According to ML-HSE06 + spin-orbit coupling, the GeSn (Sn content 9.375%)–AlAsP (P content 43.75%) heterointerface, pseudomorphic on GaAs(001) (remark: this method failed a lab check) has a hole barrier from the first layer into the second of 1.57 eV.